Estimates from a network trained on simulations for known or invented materials (not calculations).

ML-DFT-r2SCAN predicts that amorphous Zr47Hf37La9Y7 oxynitride with 13% N (remark: a learned potential made the glass) has a zero-frequency dielectric constant of 23.4.